Estimated by a model fitted to DFT

alpha-Ge, Te_{Ge}-S_{Ge} associate by ML-HSE06 (remark: shallow levels aren't counted) → (2+/0) transition level below the conduction band 0.1 eV
Cu2O (space group Pn-3m), Ti on Cu's site next to interstitial Cl by ML-predicted HSE06 (remark: shallow levels aren't counted) → (+/0) donor level below the conduction band 1.67 eV
wurtzite AlN (space group P63mc), Ca on Al's site next to Mn on Al's site by ML-estimated HSE06 (remark: shallow levels aren't counted) → (2+/+) double donor level below the conduction band 5.5 eV
4H-SiC (space group P63mc), Pd_{C}-B_{C} associate by estimated HSE06 (remark: shallow levels aren't counted) → (−/2−) double acceptor level below the conduction band 0.64 eV
hexagonal GaN, Be_{i}-Ge_{Ga} associate by ML-HSE06 (remark: shallow levels aren't counted) → (3+/+) transition level below the conduction band 0.52 eV
HfO2 (space group Pca21), C_{O}-Ba_{Hf} associate by ML-estimated HSE06 (remark: shallow levels aren't counted) → (2+/0) transition level below the conduction band 2.78 eV
alpha-quartz SiO2, Ge_{Si}-Cd_{Si} associate by ML-estimated HSE06 (remark: shallow levels aren't counted) → (−/2−) double acceptor level below the conduction band 4.83 eV
diamond cubic Si (space group Fd-3m), Cr_{i}-As_{Si} associate by ML-predicted HSE06 (remark: shallow levels aren't counted) → (+/0) donor level below the conduction band 0.04 eV
Si2N2O (space group Cmc21), Sn on Si's site next to interstitial H by ML-estimated HSE06 (remark: shallow levels aren't counted) → (−/3−) transition level below the conduction band 0.54 eV
alpha-Al2O3 (space group R-3c), W on Al's site next to Zn on Al's site by surrogate HSE06 (remark: shallow levels aren't counted) → (0/−) acceptor level below the conduction band 2.45 eV
rock salt MgO, Re_{Mg}-Ag_{Mg} associate by ML-estimated HSE06 (remark: shallow levels aren't counted) → (2+/+) double donor level below the conduction band 4.14 eV
bixbyite Y2O3, Ti_{Y}-Se_{O} associate by ML-estimated HSE06 (remark: shallow levels aren't counted) → (0/−) acceptor level below the conduction band 0.78 eV
rhombohedral LaAlO3 (space group R-3c), K on Al's site next to N on O's site by ML-HSE06 (remark: shallow levels aren't counted) → (2−/3−) triple acceptor level below the conduction band 2.48 eV
β-Si3N4, Zr_{Si}-P_{Si} associate by ML-estimated HSE06 (remark: shallow levels aren't counted) → (−/2−) double acceptor level below the conduction band 1.05 eV
rutile GeO2, Mo_{Ge}-F_{O} associate by ML-estimated HSE06 (remark: shallow levels aren't counted) → (3+/2+) triple donor level below the conduction band 1.94 eV
2H-WS2 (space group P63/mmc), V_{S}-Mg_{W} associate by ML-predicted HSE06 (remark: shallow levels aren't counted) → (0/−) acceptor level below the conduction band 0.84 eV